Estimates, from a fitted model

# ML-estimated highest phonon frequency [wavenumbers]; ML-estimated point of fusion [K]
Sn₂LaAu, 161, 1410
Sr2ScFe0.95Mn0.05O5, 727, 1984
monoclinic Au₅Pd (C2/m, No. 12), 159, 1281
NiCaF₄, 508, 1473
Mn₅Si₂.₅₅Ge₀.₄₅, 437, 1446
Ba0.9Al0.1C2, 1982, 1387
Sr0.5892Zn0.3928Cr2.006Al0.004O4, 726, 2159
AlZr₂Tb₂P₃O₁₆, 1134, 1825
W₀.₆S₀.₄O₃, 1305, 912
Ca₂SiAu, 285, 1409
KH5C5, 3135, 522
PrNbO4, 808, 1984
SbF5, 745, 374
NiDyAsO, 475, 1722
PtNa₂I₆, 191, 666
cubic IrK₂I₆ (Fm3̄m, No. 225), 191, 758